{"formula": "cubic HfTaSb4", "sg": "#229", "xc": "ML-r2SCAN", "formation enthalpy [eV per atom]": -0.1}
{"formula": "cubic Cs2TlSmCl6", "sg": "#225", "xc": "ML-r2SCAN+rVV10", "formation enthalpy [eV per atom]": -2.3}
{"formula": "La2ZrSe5", "sg": "Pnma", "xc": "ML-r2SCAN+rVV10", "formation enthalpy [eV per atom]": -2.1}
{"formula": "PrNiZnAl3", "sg": "P-6m2", "xc": "ML-r2SCAN", "formation enthalpy [eV per atom]": -0.5}
{"formula": "tetragonal BiCu2Se3F", "sg": "#123", "xc": "ML-r2SCAN+rVV10", "formation enthalpy [eV per atom]": -0.5}
{"formula": "Mn2CdZn", "sg": "Cc", "xc": "ML-r2SCAN", "formation enthalpy [eV per atom]": 0.0}
{"formula": "orthorhombic hafnium oxynitrate (HfO(NO3)2)", "sg": "#60", "xc": "ML-r2SCAN+rVV10", "formation enthalpy [eV per atom]": -1.3}
{"formula": "LaSc2MnNbGe3", "sg": "Cmmm", "xc": "ML-r2SCAN", "formation enthalpy [eV per atom]": -0.7}
{"formula": "tetragonal KHf2N3", "sg": "#139", "xc": "ML-PBEsol", "formation enthalpy [eV per atom]": -1.4}
{"formula": "monoclinic Rb5Lu5As4P6S30", "sg": "#13", "xc": "ML-vdW-DF-cx", "formation enthalpy [eV per atom]": -0.9}
{"formula": "Pa2SeS2", "sg": "C2/m", "xc": "ML-PBEsol", "formation enthalpy [eV per atom]": -1.5}
{"formula": "orthorhombic Y3Ta3BeGeN2", "sg": "#26", "xc": "ML-r2SCAN", "formation enthalpy [eV per atom]": -1.0}